Compound	Symmetry	Case	Method	Remark	Result
bismuth-II	-	dilute Se dopant	ML-r²SCAN+rVV10	-	ΔH$_{sol}$ (elemental solute reference) -0.2 eV
amorphous B$_{6}$S$_{50}$Se$_{44}$	-	-	ML-r²SCAN with HSE06's shift	a learned potential made the glass; this method failed a lab check	predicted Tauc gap energy E$_{T}$ 1.8 eV
PtCs$_{2}$S$_{16}$	P$\bar{4}$b2	-	ML-r²SCAN+rVV10	-	predicted band-gap energy 1.8 eV
Ti$_{3}$GaTl$_{9}$O$_{12}$	P2$_{1}$	(103) slab	ML-r²SCAN	-	VBM depth below vacuum 5.1 eV
Sn (tin)	Im$\bar{3}$m	dilute Hf dopant	ML-r²SCAN	-	ΔH$_{sol}$ (elemental solute reference) 0.6 eV
ScIr2Zn	P4/mmm	(210) surface	ML-r²SCAN	-	surface energy γ 2.2 J/m^2
C$_{28}$H$_{18}$Bi$_{4}$O$_{4}$S$_{4}$	P$\bar{1}$	-	ML-r²SCAN+rVV10	-	hole effective mass m$_{p}$* 2.9 m₀
Ca$_{5}$Se$_{2}$Ge$_{6}$	Pbam	Ca monovacancy, at the allowed chemical potentials that minimize its formation energy	ML-r²SCAN+rVV10 with HSE06 band edges	further charges may be stable	formation energy (E$_{F}$ = E$_{g}$/2) 0.8 eV